A fitted model's guesses (not calculations).

[ML-r²SCAN+rVV10] Sn3Sb2Se3 in Pm-3m, #221: Im(ε) at 633 nm = 34.8
[ML-DFT (r2SCAN)] La3CuBPtRh2 in Amm2: Im(ε) at 633 nm = 18.6
[ML-DFT (r2SCAN)] Au3Nb in P4/mmm, #123: Im(ε) at 633 nm = 16.4
[ML-DFT (r2SCAN)] ZnCoAl2 in P4/mmm, #123: Im(ε) at 633 nm = 27.1
[ML-DFT (r2SCAN)] LaCa4S5 in I4/mmm, #139: Im(ε) at 633 nm = 1.4
[ML-DFT (r2SCAN)] SiPt8Rh14Pb7Au2 in Fm-3m, #225: Im(ε) at 633 nm = 24.8
[ML-DFT (r2SCAN)] Sc4RhAu in F-43m: Im(ε) at 633 nm = 22.9
[ML-r²SCAN+rVV10] ZnLa4Se2Te in Imma, #74: Im(ε) at 633 nm = 5.8
[ML-DFT (r2SCAN)] Au7RhIn8Nd7 in I4/mmm, #139: Im(ε) at 633 nm = 20.2
[ML-DFT (r2SCAN)] ScCuSi2 in Amm2: Im(ε) at 633 nm = 23.6
[ML-DFT (r2SCAN)] AgHf2Mg in P4mm, #99: Im(ε) at 633 nm = 25.2
[ML-DFT (r2SCAN)] B5Bi in P6/mmm, #191: Im(ε) at 633 nm = 10.2
[ML-DFT (r2SCAN)] Y7MoNi8Bi8 in F-43m: Im(ε) at 633 nm = 18.3
[ML-DFT (r2SCAN)] InFeZr2C in P4/mmm, #123: Im(ε) at 633 nm = 19.0
[ML-DFT (r2SCAN)] SrFeNiIrRu4 in P4/nmm: Im(ε) at 633 nm = 32.9
[ML-DFT (r2SCAN)] Ca2Ga3InAl4 in P-4m2: Im(ε) at 633 nm = 30.4
[ML-DFT (r2SCAN)] AgIr2Ca6 in Immm, #71: Im(ε) at 633 nm = 13.7
[ML-DFT (r2SCAN)] Al2RhNiSrC in I-4m2, #119: Im(ε) at 633 nm = 14.2
[ML-DFT (r2SCAN)] Ga2Au3Te2 in R-3m, #166: Im(ε) at 633 nm = 23.7
[ML-DFT (r2SCAN)] Sn2CuAgS4 in Fmm2, #42: Im(ε) at 633 nm = 4.5
[ML-DFT (r2SCAN)] ZnSr2SbO6 in I4/m, #87: Im(ε) at 633 nm = 0.9
[ML-DFT (r2SCAN)] PbRh2Sr6 in P-31m, #162: Im(ε) at 633 nm = 13.2
[ML-DFT (r2SCAN)] Mg4TiCo5 in P4/mmm: Im(ε) at 633 nm = 19.6
[ML-DFT (r2SCAN)] Pd4ScAs4 in I4/mmm, #139: Im(ε) at 633 nm = 19.8
[ML-DFT (r2SCAN)] Ta2Ti3N4 in C2/m, #12: Im(ε) at 633 nm = 21.7
[ML-DFT (r2SCAN)] InAg5Ca in I-4m2, #119: Im(ε) at 633 nm = 10.2
[ML-DFT (r2SCAN)] InRh2Nb in P4/mmm, #123: Im(ε) at 633 nm = 25.9
[ML-DFT (r2SCAN)] RuInLaGe2 in Cm, #8: Im(ε) at 633 nm = 20.7
[ML-DFT (r2SCAN)] Zr2Cu4Ga3Zn in P-4m2: Im(ε) at 633 nm = 13.7
[ML-DFT (r2SCAN)] Pt6Ga6Ce2La in P4/nmm, #129: Im(ε) at 633 nm = 13.9
[ML-DFT (r2SCAN)] Ru6Y2La in P6/mmm, #191: Im(ε) at 633 nm = 33.6
[ML-DFT (r2SCAN)] Zr5Sb4 in I4/m, #87: Im(ε) at 633 nm = 15.0